Estimates, from a fitted model

# ML-estimated Debye temperature [K]; ML-estimated thermal conductivity κ [W m⁻¹ K⁻¹]; ML-estimated atomic volume [Å³]; ML-estimated isotropic shear modulus [GPa]
K<sub>2</sub>SiP<sub>2</sub> is 260 2.3 27.0 11
NaB (I4<sub>1</sub>/acd) is 460 21 17.84 22
Fe2SnEu2 is 210 1.7 24.0 29
Ba<sub>5</sub>In<sub>4</sub>Sb<sub>5</sub> is 170 0.9 35.7 19
V0.64Nb0.36 is 320 14 15.43 41
Fe<sub>5</sub>P<sub>2.65</sub>In<sub>0.35</sub> is 470 3.4 11.87 80
Al<sub>3</sub>Au is 320 49 16.88 43
Fe0.34Mn0.66 is 440 14 12.08 80
SrC<sub>2</sub>CrO<sub>3</sub> (Pbca) is 380 3.1 13.79 31
MgPt<sub>2</sub>Si is 290 19 14.90 68
HfCu<sub>4.13</sub>Ag<sub>0.87</sub> is 300 18 13.76 63
Ce0.91Fe4As7.182Sb4.788 is 360 2.7 18.90 74
CCeGe<sub>2</sub>Mo<sub>2</sub> is 350 12 16.43 80
EuPd<sub>3</sub>B<sub>0.288</sub>C<sub>0.032</sub> is 220 15 16.80 41
Cs<sub>2</sub>Mn<sub>3</sub>O<sub>4</sub> is 270 2.0 17.57 24
Ba<sub>0.85</sub>Sr<sub>0.15</sub>PdSi<sub>3</sub> is 350 20 19.84 45